Surrogate-model predictions

## orthorhombic Fe₃Al₂Si₄(010)/monoclinic NbTe₂(201̄) junction
ML-predicted r²SCAN+rVV10 results
work of separation W_sep: 1.4 J m⁻²

## orthorhombic In₄Te₃(010)/rhombohedral MnTiO₃(0001) junction
ML-predicted r²SCAN+rVV10 results
work of separation W_sep: 0.62 J m⁻²

## P63/mmc Ti2GaN(0001) on R-3m Bi2GeTe4(0001)
ML-predicted r²SCAN+rVV10 results
remark: this method failed a lab check: work of separation
work of separation W_sep: 2.14 J m⁻²

## cubic NbRuSb(110)/cubic CdSe(110) junction
ML-predicted r²SCAN+rVV10 results
work of separation W_sep: 1.66 J m⁻²

## P-3m1 Ni2In3(01-11) on Fm-3m ZrB12(111)
ML-predicted r²SCAN+rVV10 results
work of separation W_sep: 2.74 J m⁻²

## antifluorite Li₂O(111)/orthorhombic SrZnO₂(001) junction
ML-predicted r²SCAN+rVV10 results
work of separation W_sep: 0.98 J m⁻²

## rhombohedral Fe₂O₃(0001)/trigonal CaI₂(0001) junction
ML-predicted r²SCAN+rVV10 results
work of separation W_sep: 0.31 J m⁻²

## cubic PdCu₃(110)/tetragonal Nb₃Si(110) junction
ML-predicted r²SCAN+rVV10 results
work of separation W_sep: 4.31 J m⁻²

## P63mc ZnO(0001)A on Fm-3m RbCl(100)
ML-predicted r²SCAN+rVV10 results
work of separation W_sep: 0.53 J m⁻²

## P4/mmm FeNi(101) on P63/mmc Ru2B3(10-11)
ML-predicted r²SCAN+rVV10 results
work of separation W_sep: 4.58 J m⁻²

## cubic KHgF₃(100)/rhombohedral CrBr₃(0001) junction
ML-predicted r²SCAN+rVV10 results
work of separation W_sep: 0.3 J m⁻²

## rhombohedral ZnPtF₆(011̄2)/cubic KTaO₃(110) junction
ML-predicted r²SCAN+rVV10 results
work of separation W_sep: 1.52 J m⁻²

## WC-type ZrTe(101̄0)/cubic RbGeI₃(110) junction
ML-predicted r²SCAN+rVV10 results
remark: this method failed a lab check: work of separation
work of separation W_sep: 0.19 J m⁻²

## tetragonal BaS₃(100)/cubic KCl(110) junction
ML-predicted r²SCAN+rVV10 results
work of separation W_sep: 0.29 J m⁻²

## trigonal Te(101̄0)/rhombohedral RbErS₂(101̄4) junction
ML-predicted r²SCAN+rVV10 results
work of separation W_sep: 0.36 J m⁻²

## rhombohedral TiNb₃O₆(101̄1)/tetragonal CuGaSe₂(110) junction
ML-predicted r²SCAN+rVV10 results
work of separation W_sep: 0.93 J m⁻²

## monoclinic Ni₅Ge₃(110)/wurtz-stannite Cu₂CdSiSe₄(110) junction
ML-predicted r²SCAN+rVV10 results
remark: this method failed a lab check: work of separation
work of separation W_sep: 1.16 J m⁻²

## cubic LaRu₂(100)/cubic TaN(100) junction
ML-predicted r²SCAN+rVV10 results
work of separation W_sep: 2.6 J m⁻²

## R-3c Ti2O3(11-20) on C2/m Pt3Si(11-1)
ML-predicted r²SCAN+rVV10 results
work of separation W_sep: 2.59 J m⁻²

## rock-salt InTe(111)/cubic ScN(100) junction
ML-predicted r²SCAN+rVV10 results
remark: this method failed a lab check: work of separation
work of separation W_sep: 0.56 J m⁻²

## P63/mmc Ti2AlC(0001) on Fm-3m PbS(100)
ML-predicted r²SCAN+rVV10 results
remark: this method failed a lab check: work of separation
work of separation W_sep: 3.44 J m⁻²

## rhombohedral KLaO₂(0001)/orthorhombic MoO₃(100) junction
ML-predicted r²SCAN+rVV10 results
work of separation W_sep: 0.56 J m⁻²

## monoclinic BiO₂(100)/cubic Rb₂Se(110) junction
ML-predicted r²SCAN+rVV10 results
work of separation W_sep: 0.92 J m⁻²

## Ce(001) on a ZnTiO₃(0001) substrate
ML-predicted r²SCAN+rVV10 results
remark: this method failed a lab check: a work of adhesion's change between two substrates
work of separation W_sep: 2.39 J m⁻²